These calculated values have been blurred a little, so none is exact

Calculations on a pair made of a Si-on-Al substitution and a S-on-N substitution (SiAl–SN) in w-AlN with approximate HSE06 hybrid DFT yield a binding energy of the complex (positive = bound) for neutral defects of 1.21 eV.